Estimates for ideal, clean interfaces

Within estimated r²SCAN+rVV10, VNi3(112) deposited on BaCu2Se2(101) (remark: this method failed a lab check: work of separation) is found to have a W_sep of 2.2 J m-2.
Within estimated r²SCAN+rVV10, Nd(0001) deposited on Sr2NI(10-14) (remark: this method failed a lab check: work of separation) is found to have a W_sep of 0.9 J m-2.
Within estimated r²SCAN+rVV10, Ta(110) deposited on LaPt2(111) is found to have a W_sep of 3.4 J m-2.
Yb(111) deposited on CuRhO2(10-14) was studied in estimated r²SCAN+rVV10 (remark: this method failed a lab check: work of separation), where its W_sep equals 4.3 J m-2.
Within estimated r²SCAN+rVV10, ZrTe(10-11) deposited on PbS(110) (remark: this method failed a lab check: work of separation) is found to have a W_sep of 1.6 J m-2.
NbIr3(110) deposited on MgAl2O4(110) was studied in estimated r²SCAN+rVV10 (remark: this method failed a lab check: work of separation), where its W_sep equals 2.1 J m-2.
Within estimated r²SCAN+rVV10, ZrW2(111) deposited on NbAu2(10-10) is found to have a W_sep of 5.7 J m-2.
hexagonal CdS(10-10) deposited on SrO(100) was studied in estimated r²SCAN+rVV10, where its W_sep equals 0.7 J m-2.
Within estimated r²SCAN+rVV10, CuGaSe2(110) deposited on LaGaO3(100) is found to have a W_sep of 1.2 J m-2.
PtSb(10-10) deposited on YB2(11-20) was studied in estimated r²SCAN+rVV10, where its W_sep equals 2 J m-2.
ScPt3(100) deposited on Mg(0001) was studied in estimated r²SCAN+rVV10, where its W_sep equals 3.8 J m-2.
Within estimated r²SCAN+rVV10, HfIr3(100) deposited on Tm(10-10) is found to have a W_sep of 5 J m-2.
Within estimated r²SCAN+rVV10, Ba2PbO4(001) deposited on GeS(100) is found to have a W_sep of 0.9 J m-2.
P42/mnm FeF2(101) on P-3m1 SrMg2N2(10-11) was studied in estimated r²SCAN+rVV10, where its W_sep equals 1.4 J m-2.
Pt6Si5(001) deposited on SnF3(111) was studied in estimated r²SCAN+rVV10 (remark: this method failed a lab check: work of separation), where its W_sep equals 0.8 J m-2.
YAg(100) deposited on HfTe3(001) was studied in estimated r²SCAN+rVV10, where its W_sep equals 2.4 J m-2.
NiSb2(010) deposited on La2Zr2O7(110) was studied in estimated r²SCAN+rVV10 (remark: this method failed a lab check: work of separation), where its W_sep equals 0.7 J m-2.
V(110) on NaF(110) (rock salt structure) was studied in estimated r²SCAN+rVV10 (remark: this method failed a lab check: a work of adhesion's change between two substrates), where its W_sep equals 0.8 J m-2.
Within estimated r²SCAN+rVV10, LaZn(100) deposited on ZnGeN2(010) (remark: this method failed a lab check: work of separation) is found to have a W_sep of 3.1 J m-2.
Within estimated r²SCAN+rVV10, Nb(111) deposited on TaB2(0001) is found to have a W_sep of 5.6 J m-2.
P2O5(100) deposited on Sc2O3(110) was studied in estimated r²SCAN+rVV10, where its W_sep equals 0.6 J m-2.
Within estimated r²SCAN+rVV10, Mn3Ga(001) deposited on La2Sn2O7(100) (remark: this method failed a lab check: work of separation) is found to have a W_sep of 2.1 J m-2.
ThRh3(100) deposited on PtF4(100) was studied in estimated r²SCAN+rVV10 (remark: this method failed a lab check: work of separation), where its W_sep equals 4.7 J m-2.
Within estimated r²SCAN+rVV10, tetragonal YSi2(001) deposited on NbP(001) is found to have a W_sep of 3.6 J m-2.
Pa-3 RuTe2(100) on F-43m CdSe(110) was studied in estimated r²SCAN+rVV10, where its W_sep equals 0.6 J m-2.
Pmmn Cu3Al(001) on P4/mmm NbIr(101) was studied in estimated r²SCAN+rVV10, where its W_sep equals 3.8 J m-2.
Zr2Si(001) deposited on Mg(0001) was studied in estimated r²SCAN+rVV10, where its W_sep equals 2.2 J m-2.
PrH2(110) deposited on CdGeAs2(100) was studied in estimated r²SCAN+rVV10 (remark: this method failed a lab check: work of separation), where its W_sep equals 1.6 J m-2.
YGe(001) deposited on MnPt(001) was studied in estimated r²SCAN+rVV10, where its W_sep equals 2.7 J m-2.
Within estimated r²SCAN+rVV10, tetragonal MoO2(100) deposited on SrCO3(100) (remark: this method failed a lab check: work of separation) is found to have a W_sep of 1.1 J m-2.
Within estimated r²SCAN+rVV10, Ru(0001) deposited on FeRh(110) is found to have a W_sep of 4.6 J m-2.
Within estimated r²SCAN+rVV10, Ti(0001) deposited on FeAl6(111) is found to have a W_sep of 3.8 J m-2.